Surrogate-model predictions

When hexagonal BaAgP(0001) with a C40 TaGe2(0001) overlayer is calculated with estimated r2SCAN+rVV10 (remark: this method failed a lab check: work of separation), the interfacial work of separation is 0.93 J/m2.

We ran estimated r2SCAN+rVV10 on orthorhombic BaPdS2(110) with an AlB2-type YSi2(11-20) overlayer (remark: this method failed a lab check: work of separation) and found that its interfacial work of separation is 0.64 J/m2.